{"formula": "BaRbSbSe4 (10-10) surface", "sg": "P63mc", "xc": "ML-r2SCAN meta-GGA", "energy of oxygen adsorption with the regularized-restored SCAN (r²SCAN) functional [eV]": 1.43}
{"formula": "Au4Ag2Hf (1 1 0) surface", "sg": "I4/mmm", "xc": "an ML model of the study of adsorption in HSE06 (starting from r2SCAN's structures)", "ΔE_S* (HSE06) [eV]": -1.39}